# Output of a DFT surrogate

When a Cu (110) contact to monolayer HfSe₂ is calculated with ML-r2SCAN+rVV10 with HSE06 band edges (remark: this method failed a lab check), the n-type Schottky barrier is 0.2 eV.
We ran ML-r2SCAN+rVV10 on amorphous Ge34Se33Bi33 (remark: a learned potential made the glass) and found that its Young's modulus E is 30 GPa.
When Y3SiN4 [R-3m] is calculated with ML-r2SCAN meta-GGA, the formation energy per atom is -1.6 eV atom⁻¹.
We ran ML-r2SCAN+rVV10 on C3H4CdIN3F [P21/c] and found that its electron band mass is 5 mₑ.
When InAlP₂ (001) with an IrSn₂ overlayer is calculated with ML-r2SCAN with HSE06 band edges (remark: this method failed a lab check), the n-type Schottky barrier is 1.2 eV.
When amorphous hafnium tantalum boron oxide (Hf₀.₅₁Ta₀.₃₄B₀.₁₅O₂.₀₉₅) is calculated with ML-r2SCAN+rVV10 (remark: a learned potential made the glass), the formation energy per atom is -3.3 eV atom⁻¹.
We ran ML-r2SCAN+rVV10 on amorphous Si37B25Al20Zr18 oxide (remark: a learned potential made the glass) and found that its material density is 2.9 g cm⁻³.
When a Fd3̄m TiW (100) [bcc (100)]/I4̄2m Cu₂WS₄ (001) Schottky contact is calculated with ML-r2SCAN+rVV10 with HSE06 band edges (remark: this method failed a lab check), the n-type Schottky barrier is 0.8 eV.
When Cl2 F1 O1 Ta1 [C2/m] is calculated with ML-r2SCAN+rVV10, the electron band mass is 3 mₑ.
When a Cu_Au center in Au1 Cl1 Se1 [Pnnm] is calculated with ML-HSE06 hybrid DFT (remark: further charges may be stable), the acceptor ionization energy (0/−1) is 1.0 eV.
When the BaTiO₃–PbTiO₃ heterointerface on SrSnO₃(001) is calculated with an ML model of a dielectric-dependent hybrid + spin-orbit coupling (remark: this method failed a lab check), the conduction band offset of PbTiO₃ with respect to BaTiO₃ is 0.1 eV.
We ran ML-HSE06 + spin-orbit coupling on the In₀.₈₁₂₅Ga₀.₁₈₇₅As₀.₆₂₅Sb₀.₃₇₅–In₀.₅₆₂₅Al₀.₄₃₇₅As₀.₇₅Sb₀.₂₅ heterointerface on InAs(110) (remark: this method failed a lab check) and found that its conduction band offset of In₀.₅₆₂₅Al₀.₄₃₇₅As₀.₇₅Sb₀.₂₅ with respect to In₀.₈₁₂₅Ga₀.₁₈₇₅As₀.₆₂₅Sb₀.₃₇₅ is 0.3 eV.
We ran ML-r2SCAN meta-GGA on ordered K₁.₅Li₀.₅MoO₄ [P3̄m1] and found that its high-frequency dielectric constant ε∞ is 2.8.
We ran ML-r2SCAN meta-GGA on amorphous zirconium hafnium bismuth oxide (Zr₀.₆Hf₀.₃₅Bi₀.₀₅O₁.₉₇₅) (remark: a learned potential made the glass) and found that its static relative permittivity εr is 23.
We ran ML-r2SCAN with HSE06 band edges on 3C-SiC (001) with an Y₃Si₅ overlayer (remark: this method failed a lab check) and found that its n-type Schottky barrier is 0.2 eV.
We ran ML-r2SCAN meta-GGA on Ge3 P16 Rh8 Si4 Sr1(1 0 0) [I4̄] and found that its VBM depth below vacuum is 4.8 eV.
We ran ML-r2SCAN meta-GGA on a Ni₃Mn gate electrode on a-HfO₂, with 4.5 O/nm² at the interface (remark: a learned potential made the glass) and found that its ideal work of separation with unrelaxed surfaces is 2.7 J/m^2.
We ran ML-r2SCAN with HSE06's shift on amorphous Ti53Al29Ge18 oxide (remark: a learned potential made the glass; this method failed a lab check) and found that its predicted Tauc optical gap is 4.2 eV.
When Y6Ti2ZnCo4Au2 [P-4m2] is calculated with ML-r2SCAN meta-GGA, the formation energy per atom is -0.3 eV atom⁻¹.
We ran ML-r2SCAN meta-GGA on amorphous Mg43Al25Si17Ta15 oxide (remark: a learned potential made the glass) and found that its formation energy per atom is -3.0 eV atom⁻¹.
We ran an ML model of a dielectric-dependent hybrid + spin-orbit coupling on the SrSnₓTi₁₋ₓO₃ (x = 0.25)–SrSnO₃ heterointerface on AgTaO₃(001) (remark: this method failed a lab check) and found that its valence band offset of SrSn₀.₂₅Ti₀.₇₅O₃ with respect to SrSnO₃ is 0.7 eV.
We ran ML-r2SCAN meta-GGA on Cu2 La1 Sr1 [Amm2] and found that its shear modulus of elasticity is 13 GPa.
We ran ML-r2SCAN+U on RbNa2CrS4 [I-42m] (remark: without LO-TO splitting) and found that its highest phonon wavenumber at q = 0 (without LO–TO splitting) is 443 cm-1.
We ran ML-r2SCAN with HSE06's shift on a-Sb-Si-Ge (26 at.% Si and 14 at.% Ge, balance Sb) (remark: a learned potential made the glass; this method failed a lab check) and found that its predicted Tauc optical gap is 0.3 eV.